Surrogate-model predictions

Crystal; Functional; Remark; Work of separation [J/m²]
cubic V3Ge (111)/hexagonal InGaO3 (0001) interface; ML-predicted r2SCAN+rVV10; this method failed a lab check: work of separation; 2.79
tetragonal TaO2 (101)/tetragonal Pt3Ge (101) interface; ML-predicted r2SCAN+rVV10; -; 3.37
cubic Fe (110)/rhombohedral Sb2Te3 (0001) interface; ML-predicted r2SCAN+rVV10; this method failed a lab check: work of separation; 1.45
orthorhombic Pd7Se4 (100)/orthorhombic Ge2ON2 (110) interface; ML-predicted r2SCAN+rVV10; this method failed a lab check: work of separation; 1.63
Fd-3m Bi2Ru2O7(110) on Pm-3m BaSnO3(110); ML-predicted r2SCAN+rVV10; this method failed a lab check: work of separation; 2.13
perovskite LaLuO3 (001)/tetragonal ZnSnAs2 (110) interface; ML-predicted r2SCAN+rVV10; -; 1.22
anti-Ruddlesden–Popper Ca4Bi2O (001)/cubic BaSe (100) interface; ML-predicted r2SCAN+rVV10; -; 0.96
B2 YAg (111)/tetragonal Ba4As2O (101) interface; ML-predicted r2SCAN+rVV10; this method failed a lab check: work of separation; 1.34
fluorite-type NiSi2 (110)/cubic ZrMo2 (110) interface; ML-predicted r2SCAN+rVV10; -; 4.14
hexagonal NbN (10-12)/cubic LaSe (100) interface; ML-predicted r2SCAN+rVV10; -; 2.83
monoclinic Ta2Te3 (20-1)/tetragonal VNi3 (101) interface; ML-predicted r2SCAN+rVV10; -; 1.83
hexagonal WC (10-10)/hexagonal YCuO2 (11-20) interface; ML-predicted r2SCAN+rVV10; this method failed a lab check: work of separation; 1.47
trigonal Sb2Te (0001)/fcc Pt (111) interface; ML-predicted r2SCAN+rVV10; -; 2.1
TaN (10-10) (P-6m2)/hexagonal Zr (10-11) interface; ML-predicted r2SCAN+rVV10; -; 3.79
AlB2-type YbSi2 (10-11)/tetragonal SrNb4O6 (001) interface; ML-predicted r2SCAN+rVV10; -; 0.98
hexagonal Cr2AlC (10-10)/tetragonal BaZrN2 (001) interface; ML-predicted r2SCAN+rVV10; this method failed a lab check: work of separation; 1.15
Pm-3m AuZn(100) on I-4 BAsO4(100); ML-predicted r2SCAN+rVV10; this method failed a lab check: work of separation; 0.68
hexagonal AuSn (10-10)/rock-salt KF (100) interface; ML-predicted r2SCAN+rVV10; this method failed a lab check: work of separation; 0.28
rhombohedral Ba2NF (01-12)/cubic Cs2TeBr6 (111) interface; ML-predicted r2SCAN+rVV10; -; 0.44
orthorhombic Sr2In2O5 (100)/cubic AlAs (110) interface; ML-predicted r2SCAN+rVV10; -; 2.51
rock-salt KF (100)/corundum-type Mg4Nb2O9 (0001) interface; ML-predicted r2SCAN+rVV10; -; 0.88
rhombohedral BiAlO3 (11-20)/hexagonal GaN (10-10) interface; ML-predicted r2SCAN+rVV10; -; 2.19
tetragonal Pd4S (100)/orthorhombic Ca2SnO4 (010) interface; ML-predicted r2SCAN+rVV10; this method failed a lab check: work of separation; 2
fcc Ag (110)/tetragonal Ag2BaGeS4 (110) interface; ML-predicted r2SCAN+rVV10; this method failed a lab check: work of separation; 1.27
trigonal ZrTe2 (0001)/fcc Au (111) interface; ML-predicted r2SCAN+rVV10; -; 0.79
tetragonal PdHg (110)/TiSi2 (111) (Fddd) interface; ML-predicted r2SCAN+rVV10; -; 2.07
orthorhombic ZrGe2 (010)/C15 YPt2 (110) interface; ML-predicted r2SCAN+rVV10; -; 3.21
rock-salt KI (110)/orthorhombic BaMgF4 (010) interface; ML-predicted r2SCAN+rVV10; -; 0.35
hexagonal ZrB2 (10-11)/bcc W (111) interface; ML-predicted r2SCAN+rVV10; -; 4
I4/mmm Ba4Sb2O(001) on C2/c Y2MoO6(100); ML-predicted r2SCAN+rVV10; -; 1.09
hcp Lu (10-10)/orthorhombic Ta3N5 (110) interface; ML-predicted r2SCAN+rVV10; this method failed a lab check: work of separation; 3.89
P6/mmm TaB2(0001) on I4/mcm W5Si3(101); ML-predicted r2SCAN+rVV10; -; 5.07